Read every value below as a machine-learned estimate of what the stated method would give, not as a calculation or measurement. Some random noise has been added.

According to ML-predicted HSE06, the complex binding energy (positive = bound) for neutral pair from neutral constituents for an aluminum–lanthanum defect pair (AlGe–LaGe) in zinc-blende Si₀.₅Ge₀.₅ (chemically ordered alloy) equals 0.9 eV.
Within the ML-predicted HSE06 approximation, the binding energy (positive if they attract) (between neutral defects) for beryllium substituting for silicon adjacent to carbon substituting for silicon in zincblende Si$_{0.5}$Ge$_{0.5}$ (an ordered alloy) takes the value -0.21 eV.
For the Na interstitial at the boundary between Si(001) and a film of Al0.6Si0.4O1.7 (remark: an idealized interface; a learned potential made the glass), the ML-predicted r2SCAN interface segregation energy (referenced to the dopant inside the semiconductor, negative if the best interface site attracts it) is -3.2 eV.
ML-predicted r2SCAN+rVV10 puts the work of adhesion (energy per area to part the interface into relaxed surfaces, leaving the impurity where the energy is lower) for the interface between Ag(111) and Ta-terminated TaN(0001) (ε-TaN type) containing 2.1 atoms of H per square nanometre (remark: this method has passed no lab check, and failed one on pairs that react) at about 3.12 J/m².
In the ML-predicted HSE06 description of Na_Ge–O_Ge in Ge, the pair binding energy (neutral pair from neutral constituents, positive = bound) is 3.0 eV.
Going by ML-predicted HSE06, the binding energy for neutral defects (energy released on pairing) for a defect pair of Te replacing O and interstitial N (Te_{O}–Nᵢ) in B1 MgO should be 0.3 eV.
For a substitutional C atom in the interfacial region of RhGe (MnP type)/Si(001) (remark: an idealized interface), ML-predicted r2SCAN gives the segregation energy as -0.48 eV.
Applied to a C-on-O substitution next to a Br-on-O substitution (CO–BrO) in anatase (TiO2), ML-predicted HSE06 gives the binding energy (energy cost of separating the pair) for neutral defects as 2.74 eV.
